None of the values below was calculated or measured; each is a machine-learned estimate of what the named method would yield. Some random noise has been added.

According to ML-r²SCAN, the interface segregation energy (lowest-energy interface site minus semiconductor bulk site) for the Cr_i defect located at the Si(111)/Mo$_{3}$Ge boundary (remark: an idealized interface) equals -1.3 eV.
For Ag at an interstitial site at the plane of contact between VPt$_{2}$ (relaxed from COD 1538092) and Si(110) (remark: an idealized interface), the bulk-to-interface transfer energy (dopant energy at the best interface site minus that in the semiconductor) at the ML-r²SCAN level of theory is -2.4 eV.
Density functional theory with ML-r²SCAN puts the minimum segregation energy (interface minus semiconductor interior, at the most favourable site) for interstitial Mo at the boundary between SiGe(001) and a film of Ru$_{2}$Si (remark: an idealized interface) at about -1.8 eV.
Note on one Au atom in an interstitial position at the interface of Yb on Ge(110) (remark: an idealized interface): solute segregation energy (energy with the dopant at its preferred interface site less that with it in the semiconductor) with ML-r²SCAN is -3.1 eV.
ML-r²SCAN segregation energy (best interface site versus semiconductor bulk, negative values favour pile-up) for the Mn_i defect at the junction of Ti$_{5}$Si$_{3}$ and Ge(110) (remark: an idealized interface): -3.6 eV.
For the interface segregation energy of a single Na interstitial at an interface site in the Sn/SiGe(110) stack (remark: an idealized interface), ML-r²SCAN yields -0.7 eV.
ML-r²SCAN predicts the interfacial segregation energy (energy at the preferred interface site, taking the semiconductor interior as zero) for the Zr$_{5}$Ge$_{3}$/Si(001) interface with Sb occupying one Si site (remark: an idealized interface) to be about -1.1 eV.
